Output of a DFT surrogate for materials that may not exist

[ML-HSE06] BaMgVF6 (Pbcn), (100) slab, from the bulk band edges: ionization potential = 4.12 eV
[ML-r2SCAN] Rh2CoAs (Fm-3m), Va(Co)^{×}, at the Co-rich extreme: E_f = -0.11 eV
[ML-r2SCAN] Sc4Cu7Te4Rh3 (P63/mmc), (0001) slab: surface energy γ = 0.70 J/m2
[ML-r2SCAN] Pr3Cu2Sb3 (P63/mmc): formation energy = -1.03 eV atom⁻¹